Surrogate-model predictions

Task: estimate the estimated r2SCAN+rVV10 result for Im3̄m Na (110) deposited on P4̄m2 AlInAs₂ (100) [zincblende (110)] (remark: this method failed a lab check: work of separation).
Answer: work of interfacial separation 1 J m⁻²

Task: estimate the estimated r2SCAN+rVV10 result for Fd3̄m MgAl₂O₄ (110) deposited on F4̄3m BeS (110).
Answer: work of interfacial separation 1.4 J m⁻²

Q: What does estimated r2SCAN+rVV10 give for Hf(0001) on Al2O3(0001) (corundum structure) (remark: this method failed a lab check: a work of adhesion's change between two substrates)?
A: The work of separation (WoS) is 1.9 J m⁻².

Q: What does estimated r2SCAN+rVV10 give for P2₁/c Pd₇Se₂ (001) deposited on P6₃/mmc Ta₃AlC₂ (0001)?
A: The work of interfacial separation is 4 J m⁻².

Task: estimate the estimated r2SCAN+rVV10 result for R3̄m RbLaO₂ (101̄4) deposited on R3̄m KPrS₂ (101̄4).
Answer: work of interfacial separation 0.6 J m⁻²

Q: What does estimated r2SCAN+rVV10 give for Fm3̄m CdF₂ (110) deposited on Fm3̄m NaCl (100)?
A: The work of interfacial separation is 0.4 J m⁻².

Task: estimate the estimated r2SCAN+rVV10 result for P4/mbm V₃B₂ (110) deposited on I4/mmm ZrAl₃ (101).
Answer: work of interfacial separation 3.8 J m⁻²

Q: What does estimated r2SCAN+rVV10 give for P6̄m2 TaN (112̄0) deposited on Cmcm VB (010)?
A: The work of interfacial separation is 5.2 J m⁻².

Q: What does estimated r2SCAN+rVV10 give for P4/mmm TiAl(001) on Pnma TiSi(210)?
A: The work of interfacial separation is 3.9 J m⁻².

Task: estimate the estimated r2SCAN+rVV10 result for P4/mmm TiAl (001) deposited on P6₃/mmc Ta₃AlC₂ (0001).
Answer: work of interfacial separation 5.3 J m⁻²

Q: What does estimated r2SCAN+rVV10 give for Pd (001) in contact with Ta-terminated Ta₂N (101̄1) (remark: this method has passed no lab check, and failed one on pairs that react)?
A: The work of separation (WoS) is 5.3 J m⁻².

Q: What does estimated r2SCAN+rVV10 give for Cmcm CsCuO (110) deposited on R3̄ ZnTiO₃ (0001)?
A: The work of interfacial separation is 0.5 J m⁻².